Values estimated by a neural network for possibly hypothetical materials.

When the AlP$_{0.25}$As$_{0.75}$/AlP$_{0.6875}$As$_{0.3125}$ heterojunction grown on In$_{0.375}$Ga$_{0.625}$P(001) is calculated with ML-HSE06 with spin–orbit coupling (remark: this method failed a lab check), the valence band discontinuity ΔE$_{v}$ (positive if higher in the first layer) is 0.17 eV.
We ran ML-HSE06 with spin–orbit coupling on the Si/Ge$_{0.9375}$Si$_{0.0625}$ heterojunction grown on Si$_{0.3125}$Ge$_{0.6875}$(001) (remark: this method failed a lab check) and found that its valence band discontinuity ΔE$_{v}$ (positive if higher in the first layer) is -0.63 eV.
When CdSe/In0.125Al0.625Ga0.25As0.1875Sb0.8125 on GaSb(001) is calculated with ML-HSE06 with spin–orbit coupling (remark: this method failed a lab check), the valence band discontinuity ΔE$_{v}$ (positive if higher in the first layer) is -1.16 eV.
We ran ML-HSE06 with spin–orbit coupling on the In$_{0.1875}$Al$_{0.75}$Ga$_{0.0625}$As/InP heterojunction grown on InP(001) (remark: this method failed a lab check) and found that its valence band discontinuity ΔE$_{v}$ (positive if higher in the first layer) is 0.16 eV.
We ran ML-HSE06 with spin–orbit coupling on the CdSe$_{0.8125}$S$_{0.1875}$/In$_{0.4375}$Al$_{0.5625}$As$_{0.1875}$Sb$_{0.8125}$ heterojunction grown on GaSb(001) (remark: this method failed a lab check) and found that its valence band discontinuity ΔE$_{v}$ (positive if higher in the first layer) is -1.30 eV.
When the Ga$_{0.25}$Al$_{0.75}$Sb/Ga$_{0.125}$Al$_{0.875}$Sb heterojunction grown on GaSb(001) is calculated with ML-HSE06 with spin–orbit coupling (remark: this method failed a lab check), the valence band discontinuity ΔE$_{v}$ (positive if higher in the first layer) is 0.06 eV.
We ran ML-HSE06 with spin–orbit coupling on the Al$_{0.3125}$Ga$_{0.6875}$P$_{0.6875}$Sb$_{0.3125}$/GaAs heterojunction grown on GaAs(110) (remark: this method failed a lab check) and found that its valence band discontinuity ΔE$_{v}$ (positive if higher in the first layer) is 0.02 eV.
We ran ML-HSE06 with spin–orbit coupling on the Ga$_{0.3125}$In$_{0.6875}$As/InP$_{0.625}$As$_{0.375}$ heterojunction grown on In$_{0.4375}$Al$_{0.5625}$As(001) (remark: this method failed a lab check) and found that its valence band discontinuity ΔE$_{v}$ (positive if higher in the first layer) is 0.25 eV.